Compound  Symmetry  System  Functional  Remark  Result
Ba3La2Mn3C4O18  Pnma  (011) surface, from the bulk band edges  ML-HSE06  -  ionization energy 4.98 eV
monolayer WSi2N4 on Ru(0001)  -  -  ML-r2SCAN+rVV10  -  unrelaxed work of separation 0.50 J/m²
Zn25Te9Se6S10  P-42m  Li-on-Zn substitution  ML-HSE06  further charges may be stable  transition level above valence band (0/-1) 0.08 eV
xenotime erbium(III) phosphate  -  Zr-on-Er substitution  ML-r2SCAN with HSE06 band edges  further charges may be stable; 4f levels left out  transition level above valence band (+1/0) 5.18 eV
SnCu2Sb2  P6_3/mmc  -  ML-r2SCAN  -  predicted band gap 0.00 eV
FeSbSe  P213  (100) surface  ML-r2SCAN+D4  -  ionization energy 4.84 eV
NaTaO3(001) with a W(110) overlayer  -  -  ML-r2SCAN+rVV10 with HSE06 band edges  -  electron barrier 0.18 eV
amorphous Sb23Te34Se43  -  -  ML-r2SCAN with HSE06's shift  a learned potential made the glass; this method failed a lab check  predicted Tauc gap 0.80 eV
Sr3Ga5MoO14  C2  -  ML-HSE06  -  electronic permittivity 3.32
magnesium germanium nitride (MgGeN2)  I-42d  Ge antisite on the Mg site  ML-HSE06  further charges may be stable  transition level above valence band (+1/0) 3.23 eV
S in Ru at 750 K  -  -  ML-r2SCAN  -  free energy of segregation to grain boundaries -1.64 eV
Co7Pd3  Im-3m  neutral Co monovacancy, under cobalt-rich conditions  ML-r2SCAN  -  formation energy 1.19 eV
Pm-3m LuMg(100) on Fm-3m SrO(100), fit 2  -  -  ML-r2SCAN+rVV10 with HSE06 band edges  this method failed a lab check  electron barrier 0.25 eV
metallic silver (Ag)  P6_3/mmc  single gold impurity atom  ML-r2SCAN  -  heat of solution from its element -0.05 eV
Cu6BiS6  Cm  -  ML-r2SCAN  -  bulk modulus 75 GPa
BaSrLa2Ga2O8  P21  -  ML-HSE06  -  predicted band gap 5.65 eV
YF3(111) with a Bi(0001) overlayer  -  -  ML-r2SCAN+rVV10 with HSE06 band edges  -  electron barrier 4.25 eV
MnRh2Zn6  C2/m  -  ML-r2SCAN  -  shear modulus 53 GPa
amorphous ZrO2-SiO2-Al2O3-HfO2 (26.5 mol% SiO2, 9.5 mol% HfO2 and 5.8 mol% Al2O3, balance ZrO2)  -  -  ML-r2SCAN  a learned potential made the glass  static dielectric constant 15.1
TaNbRuRh  I-4m2  -  ML-r2SCAN  -  plasma frequency 6.25 eV
amorphous Ga19Si29Te52  -  -  ML-HSE06  a learned potential made the glass  predicted gap without tail states 1.74 eV
Ba2PbO4(001) contacted by Pt(111)  -  -  ML-r2SCAN+rVV10 with HSE06 band edges  this method failed a lab check  electron barrier 0.08 eV
CsICl2(01-12) on top of cubic ZnS(110)  -  -  ML-r2SCAN+rVV10 with HSE06 band edges  -  valence offset (film less substrate) -0.67 eV
Na6Ge2S7  C2/c  -  ML-r2SCAN  -  static dielectric constant 9.7